Machine-learning estimates for real and hypothetical materials (not calculations).

When BaAg2SiS4 [I222, #23] (T = 300 K) is calculated with ML-r²SCAN+rVV10, the κph with boundary scattering for 100 nm grains is 0.71 W/m-K.

When CsGdTe2 [R-3m, #166] (T = 300 K) is calculated with ML-r²SCAN+rVV10, the κph with boundary scattering for 100 nm grains is 1.72 W/m-K.

When YBi2O4Cl [P4/mmm] (at 300 K) is calculated with ML-r2SCAN, the κph with boundary scattering for 100 nm grains is 5.1 W/m-K.

When Dy4Lu2Ge4B16O39 [Ima2, #46] (T = 300 K) is calculated with ML-r2SCAN, the κph with boundary scattering for 100 nm grains is 1.81 W/m-K.

We ran ML-r2SCAN on Mg3IrH5 [C2/m, #12] (T = 300 K) and found that its κph with boundary scattering for 100 nm grains is 2.78 W/m-K.

We ran ML-r2SCAN on ZnTeO4 [P2/c] (at 300 K) and found that its κph with boundary scattering for 100 nm grains is 4.32 W/m-K.

When Tm2Cu(SO4)2(TeO3)2 [P-1, #2] (T = 300 K) is calculated with ML-r2SCAN, the κph with boundary scattering for 100 nm grains is 1.80 W/m-K.

When Ba3CuPtO6 [C2/c, #15] (T = 300 K) is calculated with ML-r2SCAN, the κph with boundary scattering for 100 nm grains is 3.07 W/m-K.